{"compound": "Au₉Ni₂Ge₂Te₄", "space_group": "Fmm2, orthorhombic", "method": "ML-OFR2", "formation energy [eV per atom]": -0.01}
{"compound": "Cs₁₂Hg₁₂GaSb₁₁S₃₆", "space_group": "Cm, monoclinic", "method": "ML-HSEsol", "formation energy [eV per atom]": -0.63}
{"compound": "Ti₃IrO₈", "space_group": "R3, rhombohedral", "method": "ML-r2SCAN+U", "formation energy [eV per atom]": -2.65}
{"compound": "CHB", "space_group": "P4/nmm, tetragonal", "method": "ML-r2SCAN+rVV10", "formation energy [eV per atom]": -0.08}
{"compound": "Zn3MnSe4", "space_group": "P3221", "method": "ML-r2SCAN meta-GGA", "formation energy [eV per atom]": -0.84}
{"compound": "MgIrGa4", "space_group": "Pmma", "method": "ML-GGA-PBEsol", "formation energy [eV per atom]": -0.33}
{"compound": "TaCo₃In₂", "space_group": "P4/mmm, tetragonal", "method": "ML-r2SCAN meta-GGA", "formation energy [eV per atom]": 0.02}
{"compound": "Ag₂CdCSe₄", "space_group": "I4̄2m, tetragonal", "method": "ML-r2SCAN+rVV10", "formation energy [eV per atom]": -0.06}
{"compound": "GeNb4Te4", "space_group": "Pbam", "method": "ML-r2SCAN+rVV10", "formation energy [eV per atom]": -0.62}
{"compound": "Li₃Mg₄Ni₃Sb₃", "space_group": "P4/mmm, tetragonal", "method": "ML-GGA-PBEsol", "formation energy [eV per atom]": -0.36}
{"compound": "CoO2H", "space_group": "R-3m", "method": "ML-r2SCAN+U+rVV10", "formation energy [eV per atom]": -1.18}
{"compound": "RbLiSnGeSb2Se6", "space_group": "P21/c", "method": "ML-HSE06 hybrid DFT", "formation energy [eV per atom]": -0.60}